C32H30F2O8 (P63/mmc) was studied in ML-r2SCAN+rVV10, where its m*_DOS (electrons) equals 7.3 m_e.

BaAcLa3Sn3Au4Se12 (C2, No. 5) was studied in ML-r2SCAN+rVV10, where its m*_DOS (electrons) equals 1.08 m_e.

HoPS4 (I41/acd, No. 142) was studied in ML-r2SCAN, where its m*_DOS (electrons) equals 3.2 m_e.

Si14H10Tc4 (P21, No. 4) was studied in ML-r2SCAN+rVV10, where its m*_DOS (electrons) equals 2.7 m_e.

Within ML-r2SCAN, KO3 (Imm2, No. 44) is found to have a m*_DOS (electrons) of 12.9 m_e.

Cs2PuCl4F2 (C2/m, No. 12) was studied in ML-r2SCAN+U+rVV10, where its m*_DOS (electrons) equals 18.1 m_e.

Within ML-r2SCAN+U, FrZnF3 (R-3m, No. 166) is found to have a m*_DOS (electrons) of 0.39 m_e.

Within ML-r2SCAN, Sr5Ta2O9(O2) (C2/c, No. 15) is found to have a m*_DOS (electrons) of 3.0 m_e.

Within ML-r2SCAN, TlSrHgF6 (P42nm, No. 102) is found to have a m*_DOS (electrons) of 2.45 m_e.

Within ML-r2SCAN, PtBe5 (F-43m, No. 216) is found to have a m*_DOS (electrons) of 2.38 m_e.

Within ML-r2SCAN+rVV10, C10H4Br5NO2S (P-1, No. 2) is found to have a m*_DOS (electrons) of 6.7 m_e.

Within ML-r2SCAN, Ti3N4 (P-1) is found to have a m*_DOS (electrons) of 1.09 m_e.

Mn4FeIrO6 (C2, No. 5) was studied in ML-r2SCAN+U, where its m*_DOS (electrons) equals 2.51 m_e.

Within ML-r2SCAN, Rb3YSi2O7 (F-43m) is found to have a m*_DOS (electrons) of 0.47 m_e.

K8H3Br4Cl (R-3m) was studied in ML-r2SCAN+rVV10, where its m*_DOS (electrons) equals 0.65 m_e.

Within ML-r2SCAN+rVV10, Sr2SBr2 (P-3m1, No. 164) is found to have a m*_DOS (electrons) of 1.20 m_e.

Ge7Te14W2SeO48 (Pmc21, No. 26) was studied in ML-r2SCAN, where its m*_DOS (electrons) equals 2.59 m_e.

C8K8NTe9Pr (P-1, No. 2) was studied in ML-r2SCAN+rVV10, where its m*_DOS (electrons) equals 2.25 m_e.

Within ML-r2SCAN+rVV10, C16H11IO (Pc, No. 7) is found to have a m*_DOS (electrons) of 6.0 m_e.

C12H10Br2HgN2 (P-1, No. 2) was studied in ML-r2SCAN+rVV10, where its m*_DOS (electrons) equals 5.0 m_e.

ordered Ba4.5Ca1.5Be3Tc3N11 (P-3m1, No. 164) was studied in ML-r2SCAN, where its m*_DOS (electrons) equals 3.0 m_e.

Within ML-r2SCAN+U, Ce4MoO10 (R-3m, No. 166) is found to have a m*_DOS (electrons) of 15.1 m_e.

Within ML-r2SCAN+U, BaBiFeTiO6 (Pmc21, No. 26) is found to have a m*_DOS (electrons) of 7.5 m_e.

Within ML-r2SCAN, Cs2LiBiF6 (Fm-3m, No. 225) is found to have a m*_DOS (electrons) of 4.5 m_e.

Bi2MoYO6 (R3, No. 146) was studied in ML-r2SCAN, where its m*_DOS (electrons) equals 0.98 m_e.

CuScAl4S8 (R3m) was studied in ML-r2SCAN, where its m*_DOS (electrons) equals 0.82 m_e.

Within ML-r2SCAN, Ag2Cu2TiS4 (I-42m, No. 121) is found to have a m*_DOS (electrons) of 2.9 m_e.

MgNi2(PO4)2 (P-1, No. 2) was studied in ML-r2SCAN, where its m*_DOS (electrons) equals 18.8 m_e.

Y3Zr3Al11O27 (Ia-3d, No. 230) was studied in ML-r2SCAN+U, where its m*_DOS (electrons) equals 1.84 m_e.

Ce3PrBr3Cl9 (P4mm, No. 99) was studied in ML-r2SCAN+rVV10, where its m*_DOS (electrons) equals 21.4 m_e.

Zr7CN8 (C2/m) was studied in ML-r2SCAN, where its m*_DOS (electrons) equals 0.65 m_e.

Within ML-r2SCAN, Ac2BiH3 (C2/m, No. 12) is found to have a m*_DOS (electrons) of 0.84 m_e.